None of the values below was calculated or measured; each is a machine-learned estimate of what the named method would yield. Some random noise has been added.

The value we adopt for the ML-estimated r2SCAN dopant segregation energy of an extra Hf atom between lattice sites at the interface that Si(111) forms with LaGe (remark: an idealized interface) is -1.3 eV.
For the work of separation after relaxation for Au(001) on MoO2(010) (tugarinovite structure) with Mg at 0.80 monolayer coverage trapped beneath the film (remark: not checked against measurements), the ML-estimated r2SCAN value is about 1.7 J/m².
The neutral-state binding energy for a single Li atom replacing Si in the first coordination shell of the H_i defect in SiGe, ordered as zinc blende (the real alloy is random), according to ML-estimated HSE06, is 2.22 eV.
System: B at an interstitial site at the boundary between Ge(001) and a film of NiGe (MnP type) (remark: an idealized interface); functional: ML-estimated r2SCAN; segregation energy per atom (most stable interface position minus a position inside the semiconductor): about -2.8 eV.
What does ML-estimated r2SCAN give for the interfacial work of separation of Cu(111) bonded to MoSi-ended A15-type Mo3Si(001) with N at 3/4 monolayer coverage in between (remark: not checked against measurements)? about 1.77 J/m2.
If ML-estimated HSE06 is used for one Zr atom in place of a host Si atom and Ta substituting for Si side by side in Si, the resulting neutral-pair binding energy (positive when the pair is more stable than its separate neutral parts) is 2.8 eV.
For the Ir(111)-on-rutile-type RuO2(101) interface carrying 13.4 O atoms per square nanometre (remark: not checked against measurements), the relaxed work of separation (impurity left on the energetically preferred surface) expected from ML-estimated r2SCAN is 0.63 J/m2.
For the relaxed work of separation (impurity left on the energetically preferred surface) for an interface holding 6.9e14 atoms/cm² of Al between Y(0001) and MoB(112) (α-MoB structure) (remark: this method has passed no lab check, and failed one on pairs that react), the ML-estimated r2SCAN+rVV10 value is 3.7 J/m2.
In ML-estimated r2SCAN+rVV10, the work of separation (relaxed, with the impurity staying on whichever surface gives the lower energy) associated with the Pd(111)/A-type sesquioxide-type La2O3(0001) boundary decorated with Cl at a coverage of 2/3 ML (remark: this method failed a lab check: a work of adhesion's change between two substrates) is about 1.23 J/m².
The ML-estimated HSE06 prediction for the neutral binding energy (referenced to the two isolated neutral defects, positive if pairing is favoured) of a defect pair in Hf0.5Zr0.5O2 in hafnia's polar orthorhombic form, with Hf and Zr in alternate (001) planes with Si substituting for O next to a single Sc atom replacing Hf is 1.9 eV.
ML-estimated r2SCAN solute segregation energy (energy with the dopant at its preferred interface site less that with it in the semiconductor) for the N interstitial at the junction of PdSi and Si(110) (remark: an idealized interface): -1.2 eV.
